Formula & Symmetry & Case & Functional & Remark & Result \\
\hline
amorphous Ti94P6 oxynitride with 21% N & - & - & ML-r2SCAN+rVV10 & a learned potential made the glass & Young's modulus 141 GPa \\
amorphous Ti82Zr11Ba7 oxide & - & - & ML-r2SCAN+rVV10 & a learned potential made the glass & Young's modulus 115 GPa \\
P6_3/mmc Zr(10-11) on a F-43m AlP(110) substrate & - & - & ML-r2SCAN+rVV10 with HSE06 band edges & this method failed a lab check & n-type SBH 0.53 eV \\
amorphous As0.17Te0.1Se0.73 & - & - & ML-r2SCAN+D3 & a learned potential made the glass & E_form 0.05 eV/atom \\
Ge7Si9 & #6 & Al substituting for Ge & ML-hybrid DFT (HSE06) & further charges may be stable & (0/1−) CTL above the VBM 0.01 eV \\
CuInAl4Se8 & #5 & - & ML-DFT (r2SCAN) & - & ε_∞ 6.34 \\
AlPSe4 & I222 & (001) surface & ML-r2SCAN+rVV10 & - & surface formation energy 0.13 J/m² \\
Mg6CdZnO8 & P4/mmm & - & ML-DFT (r2SCAN) & - & estimated energy gap 2.13 eV \\
Ba8GaSiRh2 & Pbam & - & ML-DFT (r2SCAN) & - & free-carrier plasma frequency 1.46 eV \\
KBiTiO4 & #14 & O monovacancy & ML-DD-RSH-CAM & further charges may be stable & (1+/0) CTL above the VBM 3.84 eV \\
P6_3mc AlN(10-10) on a F-43m AlSb(110) substrate & - & - & ML-r2SCAN+rVV10 with HSE06 band edges & - & ΔE_v (AlN relative to AlSb) -2.51 eV \\
Fe6Pd5Pt & Immm & - & ML-DFT (r2SCAN) & - & electron-phonon resistivity at 300 K 4.48 micro-ohm cm \\
amorphous Ge0.22Sb0.25Se0.53 & - & - & ML-r2SCAN with HSE06's shift & a learned potential made the glass; this method failed a lab check & estimated optical band gap E_g from the Tauc plot 1.01 eV \\
W(100) contact to ML GaTe & - & - & ML-r2SCAN+rVV10 with HSE06 band edges & this method failed a lab check & n-type SBH 1.20 eV \\
Cu(100) contact to ML PdSe2 & - & - & ML-r2SCAN+rVV10 with HSE06 band edges & this method failed a lab check & n-type SBH 0.89 eV \\
4H-SiC with an a-Nb0.9Lu0.1O2.45 overlayer & - & - & ML-r2SCAN with hybrid band edges & a learned potential made the glass; this method failed a lab check & conduction band offset (Nb0.9Lu0.1O2.45 relative to 4H-SiC) -0.20 eV \\